CoCd3BeTe3S2 in Pnma by ML-r2SCAN+rVV10 -> formation energy -0.5 eV/atom
amorphous Nb43W27Ti17Zn13 oxide by ML-r2SCAN (remark: a learned potential made the glass) -> static dielectric constant 18
Mn2Ca4O7 in P61 by ML-r2SCAN -> optical dielectric constant calculated with r2SCAN 4.3
BiAu4Ba8P3 in Pm-3m, temperature: 300 by ML-r2SCAN+rVV10 -> directionally averaged lattice thermal conductivity κl at 300 K for a monoisotopic composition (Peierls–Boltzmann equation, r2SCAN) 0.7 W/(m K)